Estimates from a network trained on simulations for possibly hypothetical materials.

[an ML model of a dielectric-dependent hybrid with spin–orbit coupling] SrHfxSn1−xO3 (x = 0.5)/CaZrxTi1−xO3 (x = 0.75) interface on a (001) LSAT substrate (remark: this method failed a lab check): valence band lineup (SrHf0.5Sn0.5O3 measured from CaZr0.75Ti0.25O3) = -0.4 eV
[an ML model of a dielectric-dependent hybrid with spin–orbit coupling] β-AlxIn1−xGaO3 (x = 0.75)/β-(AlxGa1−x)2O3 (x = 0.25) interface on a (001) β-Al1.25In0.25Ga0.5O3 substrate (remark: this method failed a lab check): valence band lineup (β-Al0.75In0.25GaO3 measured from β-Al0.5Ga1.5O3) = 0.0 eV
[an ML model of a dielectric-dependent hybrid with spin–orbit coupling] potassium tantalate/strontium zirconate interface on a (001) SrTiO3 substrate (remark: this method failed a lab check): valence band lineup (KTaO3 measured from SrZrO3) = 0.1 eV
[an ML model of a dielectric-dependent hybrid with spin–orbit coupling] LaAlxY1−xO3 (x = 0.75)/Sr0.5Ca0.5Sn0.25Ti0.75O3 interface on a (001) SrTiO3 substrate (remark: this method failed a lab check): valence band lineup (LaAl0.75Y0.25O3 measured from Sr0.5Ca0.5Sn0.25Ti0.75O3) = 0.1 eV
[an ML model of a dielectric-dependent hybrid with spin–orbit coupling] BaHfxTi1−xO3 (x = 0.5)/BaxPb1−xHfO3 (x = 0.5) interface on a (001) LaAl0.25Sc0.75O3 substrate (remark: this method failed a lab check): valence band lineup (BaHf0.5Ti0.5O3 measured from Ba0.5Pb0.5HfO3) = -0.6 eV
[an ML model of a dielectric-dependent hybrid with spin–orbit coupling] Sr0.5Pb0.5Zr0.75Hf0.25O3/sodium antimonate interface on a (001) BaSn0.25Ti0.75O3 substrate (remark: this method failed a lab check): valence band lineup (Sr0.5Pb0.5Zr0.75Hf0.25O3 measured from NaSbO3) = 1.4 eV
[an ML model of a dielectric-dependent hybrid with spin–orbit coupling] Sr0.5Pb0.5Hf0.25Ti0.75O3/strontium hafnate interface on a (001) Sr0.5Pb0.5ZrO3 substrate (remark: this method failed a lab check): valence band lineup (Sr0.5Pb0.5Hf0.25Ti0.75O3 measured from SrHfO3) = 1.3 eV
[an ML model of a dielectric-dependent hybrid with spin–orbit coupling] Ca0.5Pb0.5SnO3/AgNbO3 on NaTaO3(001) (remark: this method failed a lab check): valence band lineup (Ca0.5Pb0.5SnO3 measured from AgNbO3) = 0.0 eV
[an ML model of a dielectric-dependent hybrid with spin–orbit coupling] β-(AlxGa1−x)2O3 (x = 0.125)/β-Al0.75In0.5Ga0.75O3 interface on a (010) β-In0.25Ga1.75O3 substrate (remark: this method failed a lab check): valence band lineup (β-Al0.25Ga1.75O3 measured from β-Al0.75In0.5Ga0.75O3) = 0.0 eV
[an ML model of a dielectric-dependent hybrid with spin–orbit coupling] β-(AlxIn1−x)2O3 (x = 0.75)/β-(AlxGa1−x)2O3 (x = 0.375) interface on a (010) β-Al0.5In0.5GaO3 substrate (remark: this method failed a lab check): valence band lineup (β-Al1.5In0.5O3 measured from β-Al0.75Ga1.25O3) = -0.3 eV
[an ML model of a dielectric-dependent hybrid with spin–orbit coupling] β-(AlxGa1−x)2O3 (x = 0.625)/β-Al1.5In0.25Ga0.25O3 interface on a (−201) β-Ga2O3 substrate (remark: this method failed a lab check): valence band lineup (β-Al1.25Ga0.75O3 measured from β-Al1.5In0.25Ga0.25O3) = -0.1 eV
[an ML model of a dielectric-dependent hybrid with spin–orbit coupling] KTaxNb1−xO3 (x = 0.5)/calcium hafnate interface on a (001) NaTa0.5Sb0.5O3 substrate (remark: this method failed a lab check): valence band lineup (KTa0.5Nb0.5O3 measured from CaHfO3) = 0.1 eV
[an ML model of a dielectric-dependent hybrid with spin–orbit coupling] β-AlInxGa1−xO3 (x = 0.5)/β-Al0.25In0.5Ga1.25O3 interface on a (−201) β-Al0.25Ga1.75O3 substrate (remark: this method failed a lab check): valence band lineup (β-AlIn0.5Ga0.5O3 measured from β-Al0.25In0.5Ga1.25O3) = -0.2 eV
[an ML model of a dielectric-dependent hybrid with spin–orbit coupling] BaxSr1−xZrO3 (x = 0.5)/SrZrxSn1−xO3 (x = 0.5) interface on a (001) NdScO3 substrate (remark: this method failed a lab check): valence band lineup (Ba0.5Sr0.5ZrO3 measured from SrZr0.5Sn0.5O3) = 0.2 eV
[an ML model of a dielectric-dependent hybrid with spin–orbit coupling] PbHfxGe1−xO3 (x = 0.25)/SrZrxTi1−xO3 (x = 0.25) interface on a (001) NdGaO3 substrate (remark: this method failed a lab check): valence band lineup (PbHf0.25Ge0.75O3 measured from SrZr0.25Ti0.75O3) = 0.9 eV
[an ML model of a dielectric-dependent hybrid with spin–orbit coupling] β-Al0.25In0.25Ga1.5O3/β-Al0.75In0.5Ga0.75O3 interface on a (−201) β-In0.25Ga1.75O3 substrate (remark: this method failed a lab check): valence band lineup (β-Al0.25In0.25Ga1.5O3 measured from β-Al0.75In0.5Ga0.75O3) = -0.1 eV
[an ML model of a dielectric-dependent hybrid with spin–orbit coupling] Ba0.5Pb0.5Hf0.25Sn0.75O3/LaxBi1−xLuO3 (x = 0.5) interface on a (001) LaScO3 substrate (remark: this method failed a lab check): valence band lineup (Ba0.5Pb0.5Hf0.25Sn0.75O3 measured from La0.5Bi0.5LuO3) = -1.0 eV
[an ML model of a dielectric-dependent hybrid with spin–orbit coupling] β-AlInxGa1−xO3 (x = 0.25)/β-(InxGa1−x)2O3 (x = 0.125) interface on a (010) β-Al0.5In0.25Ga1.25O3 substrate (remark: this method failed a lab check): valence band lineup (β-AlIn0.25Ga0.75O3 measured from β-In0.25Ga1.75O3) = 0.0 eV
[an ML model of a dielectric-dependent hybrid with spin–orbit coupling] CaxPb1−xHfO3 (x = 0.5)/CaxPb1−xZrO3 (x = 0.5) interface on a (001) CaTiO3 substrate (remark: this method failed a lab check): valence band lineup (Ca0.5Pb0.5HfO3 measured from Ca0.5Pb0.5ZrO3) = 0.0 eV
[an ML model of a dielectric-dependent hybrid with spin–orbit coupling] calcium hafnate/KTaxSb1−xO3 (x = 0.25) interface on a (001) KTaO3 substrate (remark: this method failed a lab check): valence band lineup (CaHfO3 measured from KTa0.25Sb0.75O3) = 0.2 eV
[an ML model of a dielectric-dependent hybrid with spin–orbit coupling] β-(AlxGa1−x)2O3 (x = 0.75)/β-Al0.75In0.5Ga0.75O3 interface on a (010) β-Al0.25Ga1.75O3 substrate (remark: this method failed a lab check): valence band lineup (β-Al1.5Ga0.5O3 measured from β-Al0.75In0.5Ga0.75O3) = -0.2 eV
[an ML model of a dielectric-dependent hybrid with spin–orbit coupling] BaxSr1−xTiO3 (x = 0.5)/lanthanum lutetium oxide interface on a (001) PbSnO3 substrate (remark: this method failed a lab check): valence band lineup (Ba0.5Sr0.5TiO3 measured from LaLuO3) = 0.0 eV
[an ML model of a dielectric-dependent hybrid with spin–orbit coupling] Ba0.5Sr0.5Ti0.5Ge0.5O3/NaNbSe3 on YInO3(001) (remark: this method failed a lab check): valence band lineup (Ba0.5Sr0.5Ti0.5Ge0.5O3 measured from NaNbSe3) = -0.2 eV
[an ML model of a dielectric-dependent hybrid with spin–orbit coupling] potassium niobate/BaxCa1−xHfO3 (x = 0.5) interface on a (001) K0.5Ag0.5TaO3 substrate (remark: this method failed a lab check): valence band lineup (KNbO3 measured from Ba0.5Ca0.5HfO3) = 0.3 eV
[an ML model of a dielectric-dependent hybrid with spin–orbit coupling] β-Al1.25In0.5Ga0.25O3/β-AlInxGa1−xO3 (x = 0.25) interface on a (010) β-Al1.25Ga0.75O3 substrate (remark: this method failed a lab check): valence band lineup (β-Al1.25In0.5Ga0.25O3 measured from β-AlIn0.25Ga0.75O3) = 0.0 eV
[an ML model of a dielectric-dependent hybrid with spin–orbit coupling] β-AlGaO3/β-Ga2O3 interface on a (010) β-Al1.5In0.5O3 substrate (remark: this method failed a lab check): valence band lineup (β-AlGaO3 measured from β-Ga2O3) = 0.0 eV
[an ML model of a dielectric-dependent hybrid with spin–orbit coupling] strontium titanate/SrxCa1−xHfO3 (x = 0.5) interface on a (001) AgTaO3 substrate (remark: this method failed a lab check): valence band lineup (SrTiO3 measured from Sr0.5Ca0.5HfO3) = 0.8 eV
[an ML model of a dielectric-dependent hybrid with spin–orbit coupling] sodium antimonate/YxBi1−xGaO3 (x = 0.5) interface on a (001) GdScO3 substrate (remark: this method failed a lab check): valence band lineup (NaSbO3 measured from Y0.5Bi0.5GaO3) = -1.6 eV
[an ML model of a dielectric-dependent hybrid with spin–orbit coupling] Ca0.5Pb0.5ZrO3/SrHf0.25Sn0.75O3 on SmScO3(001) (remark: this method failed a lab check): valence band lineup (Ca0.5Pb0.5ZrO3 measured from SrHf0.25Sn0.75O3) = 1.7 eV
[an ML model of a dielectric-dependent hybrid with spin–orbit coupling] LaScO3/CaSnO3 on LaInO3(001) (remark: this method failed a lab check): valence band lineup (LaScO3 measured from CaSnO3) = 0.6 eV
[an ML model of a dielectric-dependent hybrid with spin–orbit coupling] β-Al0.75In0.25GaO3/β-Al1.25In0.25Ga0.5O3 on β-Al2O3(−201) (remark: this method failed a lab check): valence band lineup (β-Al0.75In0.25GaO3 measured from β-Al1.25In0.25Ga0.5O3) = 0.2 eV
[an ML model of a dielectric-dependent hybrid with spin–orbit coupling] PbZr0.25Ti0.75O3/PbHf0.5Ge0.5O3 on PrScO3(001) (remark: this method failed a lab check): valence band lineup (PbZr0.25Ti0.75O3 measured from PbHf0.5Ge0.5O3) = 0.2 eV